{"compound": "K5HAt4", "space_group": "P4/m", "method": "ML-r2SCAN+rVV10", "enthalpy of formation [eV atom⁻¹]": -1.22}
{"compound": "RbIn3Br6", "space_group": "P21/c", "method": "ML-r2SCAN+rVV10", "me* [m₀]": 1.60}